{"formula": "amorphous Si27Hf6Te67", "xc": "ML-r2SCAN+rVV10", "remark": "a learned potential made the glass", "E [GPa]": 18.3}
{"formula": "MgSe0.86N0.1/GaN interface", "xc": "ML-r2SCAN with hybrid band edges", "remark": "a learned potential made the glass; this method failed a lab check", "CBO (Mg1Se0.86N0.1 relative to GaN) [eV]": 0.73}
{"formula": "hexagonal InCr4N3", "sg": "P63/mmc, hexagonal", "case": "(10-10) surface plane", "xc": "ML-GGA-PBEsol", "work function [eV]": 4.15}
{"formula": "MgMn2Sn2Mo2Br2O10", "sg": "C2", "xc": "ML-r2SCAN+U+rVV10", "remark": "without LO-TO splitting", "highest Γ-point phonon frequency [cm⁻¹]": 819}
{"formula": "Fm-3m ScSb(100) on Fm-3m K2Pt(110)", "xc": "ML-r2SCAN+rVV10", "remark": "this method failed a lab check", "interfacial work of separation [J/m2]": 0.88}
{"formula": "amorphous Si0.96Y0.04O0.61N0.91", "xc": "ML-r²SCAN", "remark": "a learned potential made the glass", "static relative permittivity": 7.29}
{"formula": "trigonal SnTe2", "sg": "P3, trigonal", "xc": "ML-r2SCAN+rVV10", "αV/3 at room temperature [ppm/°C]": 14.9}
{"formula": "tetragonal ordered Hf0.5Ti0.5O2", "sg": "I41/a, tetragonal", "case": "Al substituting for Ti (Al_{Ti})", "xc": "ML-r2SCAN with HSE06 band edges", "remark": "further charges may be stable", "(0/-) acceptor level above the valence band [eV]": 0.90}